Output of a DFT surrogate for possibly hypothetical materials (not calculations).

[ML-r²SCAN] Sr5Si2N6 in C2/m: r2SCAN gap without the coupling = 2.06 eV